Compound & Space group & System & Functional & Remark & Result \\
\hline
crystalline Ti3AlC4/a-Al2O3, with 4.5 O/nm² at the interface & - & - & ML-r2SCAN & a learned potential made the glass & unrelaxed Wad 2.87 J m-2 \\
amorphous As22Ge7Se46Te25 & - & - & ML-r2SCAN+rVV10 & a learned potential made the glass & Young's modulus E 15.9 GPa \\
β-Al0.5In0.25Ga1.25O3/β-AlGaO3 on β-Al0.75Ga1.25O3(001) & - & - & an ML model of a dielectric-dependent hybrid with spin–orbit coupling & this method failed a lab check & valence band discontinuity ΔEv (positive if higher in β-Al0.5In0.25Ga1.25O3) 0.23 eV \\
amorphous Si68Al27Ti5 oxynitride with 24% N & - & - & ML-r2SCAN & a learned potential made the glass & energy of formation (E_form) -2.45 eV atom⁻¹ \\
AgB3As2Se2 & No. 115 & (001) slab, from the bulk band edges & ML-HSE06 & - & valence band maximum below the vacuum level 4.37 eV \\
In0.25Ga0.75P/In0.125Al0.875P interface, coherently strained to (001)-oriented GaP & - & - & ML-HSE06 with spin–orbit coupling & this method failed a lab check & valence band discontinuity ΔEv (positive if higher in In0.25Ga0.75P) 0.54 eV \\
I4/mcm AgAuF4(101) on Fd-3m Ge(111) & - & - & ML-r2SCAN+rVV10 with HSE06 band edges & - & valence band discontinuity ΔEv (positive if higher in AgAuF4) -1.60 eV \\
1L HfSe2/Zr (0001) & - & - & ML-r2SCAN+rVV10 with HSE06 band edges & this method failed a lab check & Schottky barrier to the conduction band 0.23 eV \\
BaSr14Ga18O42 & No. 6 & - & ML-r2SCAN & - & isotopically pure average lattice thermal conductivity at 300 K (r2SCAN, BTE) 1.89 W m-1 K-1 \\
TiGe2 (010) on a LaN (100) substrate & - & - & ML-r2SCAN+rVV10 with HSE06 band edges & this method failed a lab check & Schottky barrier to the conduction band -0.38 eV \\
P63/mmc Ti2GaN(0001) on P3221 SiO2(10-11), fit 2 & - & - & ML-r2SCAN+rVV10 & this method failed a lab check & ideal work of separation (W_sep) 3.36 J m-2 \\
CaSiO2 & No. 2 & - & ML-r2SCAN & without LO-TO splitting & maximum zone-center phonon frequency (no LO-TO splitting) 883 cm^-1 \\